Surrogate-model predictions

crystal & functional & remark & separation work [J/m²] \\
\hline
I4/mmm NbGa3(001) on Pm-3m Cu3Au(100) & ML-predicted r2SCAN+rVV10 & - & 4.1 \\
hexagonal Tc(10$\bar{1}$1) covered by hexagonal Ta$_2$AlC(0001) & ML-predicted r2SCAN+rVV10 & - & 6.2 \\
Fm-3m CaS(100) on F-43m BeTe(100) & ML-predicted r2SCAN+rVV10 & - & 0.9 \\
P-3m1 Co2AlSi2(11-20) on Pnma CaSnO3(001) & ML-predicted r2SCAN+rVV10 & this method failed a lab check: work of separation & 1.9 \\
rhombohedral Th$_3$N$_4$(0001) covered by tetragonal Hf$_2$Si(001) & ML-predicted r2SCAN+rVV10 & this method failed a lab check: work of separation & 2.9 \\
cubic Y$_2$O$_3$(110) covered by rhombohedral NdAlO$_3$(11$\bar{2}$0) & ML-predicted r2SCAN+rVV10 & - & 1.8 \\
tetragonal CuGaS$_2$(101) covered by tetragonal FePt(101) & ML-predicted r2SCAN+rVV10 & this method failed a lab check: work of separation & 1.4 \\
cubic LaSe(100) covered by rhombohedral MoB$_2$(10$\bar{1}$1) & ML-predicted r2SCAN+rVV10 & - & 2.3 \\